Crystal; Symmetry; Theory; Remark; Result
C₄H₈As₂O₂Cr; Pmm2, No. 25; ML-r2SCAN+rVV10; -; estimated band-gap energy 1.98 eV
(041)-oriented Y₅Al₂Sb₆ surface; Pbam, No. 55; ML-r²SCAN; -; r²SCAN adsorption energy of H₂O -1.09 eV
RaBa₃O₄; C2/c, No. 15; ML-r²SCAN; -; r2SCAN high-frequency relative permittivity 3.95
LaLuO₃/KₓNa₁₋ₓNbO₃ (x = 0.5) heterojunction, pseudomorphic on PrScO₃(001); -; an ML model of a dielectric-dependent hybrid with spin–orbit coupling; this method failed a lab check; valence band step from the second layer to the first layer 0.19 eV